Within ML-DFT-r2SCAN, the largely disordered Pb3Ru/Al2O3 interface, with 4.5 O/nm² at the interface (remark: a learned potential made the glass) is found to have a work per unit area to separate the interface without relaxation of 1.74 J/m2.
Within ML-DFT-r2SCAN, Zr3RhAl4 [P4/mmm, no. 123] is found to have an intrinsic resistivity at 300 K of 30.0 μΩ cm.
Within ML-RPBE, the CrNiP2 (10-10) surface [P63/mmc, no. 194] is found to have an E_ads(Cl) from RPBE of -0.62 eV.
Within ML-r2SCAN+rVV10, BeSnSbAs [Cc, no. 9] (at 300 kelvin) is found to have a lattice contribution to thermal conductivity in the isotopically pure limit of 21.4 W/(m·K).
Within ML-DFT-r2SCAN, BaTc on amorphous ZrO2 (remark: a learned potential made the glass) is found to have a work per unit area to separate the interface without relaxation of 2.54 J/m2.
Within ML-DFT-r2SCAN, NaWSbO6 [R3] is found to have a high-frequency dielectric constant ε∞ of 4.26.
Within ML-DFT-r2SCAN, Sr2CaZn7Pt2 [R-3m, no. 166] is found to have an ωp of 4.23 eV.
amorphous Al50Si41Y9 oxynitride with 5% N was studied in ML-DFT-r2SCAN (remark: a learned potential made the glass), where its ΔE_form equals -2.98 eV/atom.
La3Sc20Ga10Co8 [P63mc] was studied in ML-r2SCAN+rVV10, where its bulk modulus B equals 82 GPa.
Within ML-r2SCAN+rVV10, Ca(001) on SrO(001) (rock salt structure) (remark: this method failed a lab check) is found to have an interfacial cleavage energy of 0.59 J/m2.
Sr2CaNbO6 [C2/m, no. 12] was studied in ML-DFT-r2SCAN, where its bulk modulus B equals 116 GPa.
Within ML-r2SCAN+rVV10, PrOBr [P4/nmm] (remark: without LO-TO splitting) is found to have a highest-frequency Γ mode without LO–TO splitting of 491 1/cm.
amorphous Al46Si40La14 oxide was studied in ML-DFT-r2SCAN (remark: a learned potential made the glass), where its ΔE_form equals -3.13 eV/atom.
the interface of Al0.625Ga0.375As0.5Sb0.5 with Cd0.75Mg0.25S0.6875Se0.3125 on a (110) ZnSe substrate was studied in ML-HSE06 with spin–orbit coupling (remark: this method failed a lab check), where its valence band offset ΔEv (positive if lower in the second layer) equals 1.73 eV.
the PdTl (0001) surface [P6/mmm, no. 191] was studied in ML-r2SCAN+rVV10, where its work function equals 3.96 eV.
a-Ga23Ge27S21Se21Si8 was studied in ML-r2SCAN+D3 (remark: a learned potential made the glass), where its predicted electronic band gap ignoring tail states equals 1.63 eV.
Within ML-DFT-r2SCAN, the Zn2TiHfAs4 (010) surface [Pmn21, no. 31] is found to have an IP of 5.34 eV.
Within ML-DFT-HSE06, a-Si0.5Al0.45Ti0.05OxNy (N/(N+O) = 0.11) (remark: a learned potential made the glass) is found to have a predicted electronic band gap taking tail states into account of 3.89 eV.
Within ML-DFT-r2SCAN, the K2SrTaO4F (101) surface [Cmcm, no. 63] is found to have an IP of 4.69 eV.
PbY7GaAl7O24 [P1] was studied in ML-HSEsol, where its predicted bandgap equals 1.87 eV.
Ba23O22(O2)2 [Pmmm] was studied in ML-DFT-r2SCAN, where its predicted bandgap equals 0.52 eV.
a cubic CsBr(110)/cubic K2Se(111) junction was studied in ML-r2SCAN+rVV10 with HSE06 band edges, where its valence band offset ΔEv (positive if lower in the substrate) equals -1.89 eV.
Ba2MgPd2 [P4/mbm] was studied in ML-DFT-r2SCAN, where its formation enthalpy equals -0.46 eV/atom.
Within ML-r2SCAN+rVV10, amorphous Al56Si31Zr13 oxide (remark: a learned potential made the glass) is found to have a per-atom formation energy of -3.17 eV/atom.